These calculated values have been blurred a little, so none is exact

We ran approximate HSE06 on the copper–nitrogen complex (Cu_{i}–N_{O}) in monoclinic hafnium oxide (space group P21/c) (remark: N_O–Cu_i(+5) may not be converged) and found that its transition level above valence band (+5/+4) is 1.07 eV.

We ran approximate HSE06 on the vacancy–fluorine complex (VGa–FN) in alpha-gallium nitride and found that its binding energy (positive if they attract) (between neutral defects) is 5.95 eV.

We ran approximate HSE06 on the silicon–hafnium complex (SiAl–HfAl) in θ-alumina and found that its transition level above valence band (0/-1) is 6.05 eV.

We ran approximate HSE06 on the carbon–carbon complex (CO–CO) in quartz (silica) (space group P3221) (remark: the host may rearrange around C_O–C_O(+2)) and found that its binding energy (positive if they attract) (C_O(0) + C_O(+2) → C_O–C_O(+2)) is 5.15 eV.